ML estimates (not simulated directly).

compound, space group, functional, result
Mg6Cr3GaPd16Pt, P422, ML-r2SCAN, bulk resistivity × electron mean free path 23.7 ×10⁻¹⁶ Ω m²
AlCLa₂Sm, No. 123, ML-r2SCAN, ε_2^inter(1.5 eV) 20.5